Estimates, from a fitted model

# ML-estimated volume per atom [Å³]
V3SnS6 is 18.1
Er2Se3O12 is 14.6
Mn5Cr2Pb3O16 is 12.3
Na0.01K1.99PtC4N4Br2 is 21
BaCdAsF0.96Cl0.04 is 23
Sr2EuS6Mo is 23
MgNd2PdS5 is 21
LiCu3P3O11 (P21/c, #14) is 11.0
CdAg4B4Ru4O6 is 12.2
Gd2Mo3Na2S2O17 is 13.9
Sr3PN is 25
YRe2Ge2 is 17.5
MgSnF6 (R-3, #148) is 13.5
BaBi2Mo4S16 is 24
Ta2Ni17 is 11.5
CePMoO6 is 13.2
Ce2Os is 26
AgLiSn2H4O7 is 10.1
BiSCl0.89I0.11 is 26
RbNa3CrO5 is 15.5
MgTiNb2O8 is 11.3
Na2SiPt3 is 16.6
H7N9O (P21/c) is 9.2
SbAsOCl8 is 27